{"formula": "Mg3In9B4", "sg": "P-6m2", "xc": "ML-r2SCAN", "CIELAB lightness L*": 91}
{"formula": "Mg2CuPt3Ga4", "sg": "P-4m2", "xc": "ML-r2SCAN", "CIELAB lightness L*": 87}
{"formula": "Be5Ga4Bi", "sg": "P4/mmm", "xc": "ML-r2SCAN", "CIELAB lightness L*": 89}
{"formula": "YMoGe3", "sg": "P63/mmc", "xc": "ML-r2SCAN", "CIELAB lightness L*": 76}
{"formula": "Y5Ni2Pt", "sg": "I4/mcm", "xc": "ML-r2SCAN", "CIELAB lightness L*": 79}
{"formula": "PdAsP4", "sg": "P2/m", "xc": "ML-r2SCAN+rVV10", "CIELAB lightness L*": 73}
{"formula": "Ho3Au3Ga8", "sg": "Immm", "xc": "ML-r2SCAN", "CIELAB lightness L*": 83}
{"formula": "HfAuZn", "sg": "P-62m", "xc": "ML-r2SCAN", "CIELAB lightness L*": 80}
{"formula": "La4Zr9Pt3", "sg": "Pca21", "xc": "ML-r2SCAN", "CIELAB lightness L*": 81}
{"formula": "Ba3MoSb2", "sg": "Cmmm", "xc": "ML-r2SCAN", "CIELAB lightness L*": 69}
{"formula": "La7Ni4Si13", "sg": "P4/m", "xc": "ML-r2SCAN", "CIELAB lightness L*": 77}
{"formula": "MgRhPd6", "sg": "P4/mmm", "xc": "ML-r2SCAN", "CIELAB lightness L*": 85}
{"formula": "CaTa4Ni4Ge4", "sg": "I4/mmm", "xc": "ML-r2SCAN", "CIELAB lightness L*": 75}
{"formula": "Ag4HgSb", "sg": "Pm", "xc": "ML-r2SCAN", "CIELAB lightness L*": 85}
{"formula": "CaAg6In6", "sg": "Immm", "xc": "ML-r2SCAN", "CIELAB lightness L*": 89}
{"formula": "Y5NiSi2", "sg": "I4/mcm", "xc": "ML-r2SCAN", "CIELAB lightness L*": 75}
{"formula": "Mg3Ga5", "sg": "Cmcm", "xc": "ML-r2SCAN", "CIELAB lightness L*": 86}
{"formula": "BiPdS", "sg": "P213", "xc": "ML-r2SCAN", "CIELAB lightness L*": 74}
{"formula": "In5TeSeS5", "sg": "P41", "xc": "ML-r2SCAN", "CIELAB lightness L*": 58}
{"formula": "Ca3Al2Ge3", "sg": "Cmcm", "xc": "ML-r2SCAN", "CIELAB lightness L*": 75}
{"formula": "SrPdLiAl", "sg": "R3m", "xc": "ML-r2SCAN", "CIELAB lightness L*": 88}
{"formula": "Ca7Pd2Se2", "sg": "Imm2", "xc": "ML-r2SCAN", "CIELAB lightness L*": 68}
{"formula": "PdGe32Si31", "sg": "P-43m", "xc": "ML-r2SCAN", "CIELAB lightness L*": 70}
{"formula": "Y2Mn3IrGa4", "sg": "P-4m2", "xc": "ML-r2SCAN", "CIELAB lightness L*": 77}
{"formula": "Hf2MoPdAu9", "sg": "Pmmn", "xc": "ML-r2SCAN", "CIELAB lightness L*": 77}
{"formula": "Hf4Sc4Ta3Zn2Mo3", "sg": "Pmmm", "xc": "ML-r2SCAN", "CIELAB lightness L*": 79}
{"formula": "GeMgGa10", "sg": "Pmmm", "xc": "ML-r2SCAN", "CIELAB lightness L*": 94}
{"formula": "Sr2CaRh4Zn3", "sg": "P-4m2", "xc": "ML-r2SCAN", "CIELAB lightness L*": 77}
{"formula": "Hf2CrRh9", "sg": "P4/mmm", "xc": "ML-r2SCAN", "CIELAB lightness L*": 83}
{"formula": "CaInNGa", "sg": "Amm2", "xc": "ML-r2SCAN", "CIELAB lightness L*": 74}
{"formula": "MoRu3", "sg": "Pmmn", "xc": "ML-r2SCAN", "CIELAB lightness L*": 85}
{"formula": "Ca6Mg", "sg": "R-3m", "xc": "ML-r2SCAN", "CIELAB lightness L*": 89}